Q: What does ML-r2SCAN give for GeIr₂Si₂ (I4/mmm)?
A: The DOS at E_F is 0.348 per eV per atom.